Machine-learning estimates, not calculations

Hf5Si3 (0001) [P63/mcm] grown on TiAl (110) [P4/mmm]; estimated r2SCAN+rVV10; work of separation 3.22 J/m²